Estimates, from a fitted model

Table. ML-estimated melting point [kelvins].
Ir₂Eu = 2123
Ir₀.₁Tc₀.₉AgO₄ = 744
SeS3 = 391
Pr2In12S7 = 1019
Na₂K₂P₂S₆ (C2/m) = 843
Au₃Hf = 1828
CrRbS₂ = 1489
CuRb₂I₄ = 614